Approximate values from a learned model for materials that may not exist

K2Sn2Se3 (I213, no. 199); ML-r2SCAN meta-GGA; vibrational frequency with the highest IR intensity: 133 1/cm
RbZn2(BO3)Br2 (R32); ML-r2SCAN meta-GGA; vibrational frequency with the highest IR intensity: 1215 1/cm
Li5CdSi3SnS7 (Cc, no. 9); ML-r2SCAN meta-GGA; vibrational frequency with the highest IR intensity: 469 1/cm
Sn3Ir2O9 (R-3c, no. 167); ML-r2SCAN and HSE06; vibrational frequency with the highest IR intensity: 542 1/cm
LiGe3P3 (Pbam, no. 55); ML-r2SCAN meta-GGA; vibrational frequency with the highest IR intensity: 300 1/cm
TlCdFeF6 (P-31c); ML-r2SCAN+U and HSE06; vibrational frequency with the highest IR intensity: 400 1/cm
CaZrV2O8 (P-3m1, no. 164); ML-r2SCAN meta-GGA; vibrational frequency with the highest IR intensity: 740 1/cm
Ca3In2Se6 (Cm, no. 8); ML-r2SCAN+rVV10 and r2SCAN; vibrational frequency with the highest IR intensity: 191 1/cm
Fr2LiGaF6 (R-3m, no. 166); ML-r2SCAN meta-GGA; vibrational frequency with the highest IR intensity: 363 1/cm
SrZn2F6 (P-31m, no. 162); ML-r2SCAN meta-GGA; vibrational frequency with the highest IR intensity: 316 1/cm
Os2Si3 (C2, no. 5); ML-r2SCAN meta-GGA; vibrational frequency with the highest IR intensity: 317 1/cm
MnMoO4 (Cmcm); ML-PBEsol+U; vibrational frequency with the highest IR intensity: 750 1/cm